None of the values below was calculated or measured; each is a machine-learned estimate of what the named method would yield. Some random noise has been added.

Estimated interstitial-to-cluster binding energy for interstitial S bound to a monovacancy with three Ga substituted in its first shell in Si (Fd-3m) (remark: all defects neutral) (ML-HSE06): about 5.72 eV.
Turning to the Zn_Si substitutional defect directly beside the Re-on-Si substitution in SiGe, ordered as zinc blende (the real alloy is random), the ML-HSE06 neutral complex binding energy amounts to 0.7 eV.
Turning to silicon containing interstitial Cu attached to a cluster of four Te substituted next to a vacancy (remark: all defects neutral), the ML-HSE06 incremental interstitial binding energy amounts to 1.0 eV.
Here the binding energy (neutral pair relative to its separate neutral parts, positive if bound) for the Ru_i defect paired with Ni occupying one Si site at nearest-neighbour distance in SiGe is given by ML-HSE06 as about 1.6 eV.
ML-HSE06 | Pt on the Ge sublattice directly beside a single Ge vacancy in SiGe | binding energy (energy released when two neutral defects form a neutral pair) | about 2.04 eV
In the case of substitutional P immediately neighbouring substitutional Ca in Si, the neutral complex binding energy from ML-HSE06 is 2.3 eV.
Result for the complex formed when an extra Ag atom between lattice sites joins a dopant-vacancy complex of composition AlV in Si (remark: all defects neutral), ML-HSE06 level, incremental interstitial binding energy: 3.37 eV.
We consider the W interstitial paired with one W atom in place of a host Ge atom at nearest-neighbour distance in SiGe, ordered as zinc blende (the real alloy is random) (remark: all defects neutral), for which the ML-HSE06 defect-pair binding energy is 1.8 eV.
We consider the B_i defect trapped by the vacancy-centred C3V cluster in Si, for which the ML-HSE06 interstitial detachment energy (cost of moving the added interstitial far from the cluster, all species neutral) is 4.1 eV.
Property: binding energy (cost of moving the two defects far apart, all species neutral); system: the first-neighbour pair formed by an extra Cu atom between lattice sites and Se at a site normally held by Si in SiGe, ordered as zinc blende (the real alloy is random); ML-HSE06 value: 0.3 eV.
The ML-HSE06 value of the pair dissociation energy (energy needed to split the neutral pair into isolated neutral defects) for an interstitial Co atom with the B_i defect as its nearest neighbour in germanium is 2.1 eV.
Our ML-HSE06 estimate of the defect-pair binding energy for one Sb atom in place of a host Ge atom paired with the O_i defect at nearest-neighbour distance in germanium (remark: all defects neutral) is 0.5 eV.
For a complex of an extra Au atom between lattice sites and a single Na atom replacing Ge at nearest-neighbour separation in SiGe, ordered as zinc blende (the real alloy is random), the binding energy (drop in energy from two distant neutral defects to one neutral pair) at the ML-HSE06 level of theory is 3.6 eV.
The ML-HSE06 capture energy (drop in energy on adding one neutral interstitial to the neutral cluster) for Si containing an interstitial Na atom attached to the C3V cluster is 4.55 eV.
Modelling an interstitial Co atom bound to the dopant-decorated vacancy SV in Ge (Fd-3m) (remark: all defects neutral) with ML-HSE06, one finds that the interstitial-to-cluster binding energy is about 3.2 eV.
For reference, the ML-HSE06 interstitial-to-cluster binding energy for the dopant-decorated vacancy SiV in Ge after capturing the F interstitial (remark: all defects neutral) is about 2.7 eV.
Checked the ML-HSE06 binding energy (cost of moving the two defects far apart, all species neutral) for Br substituting for Ge and Sc at a site normally held by Si on neighbouring sites in SiGe and got 2.99 eV.
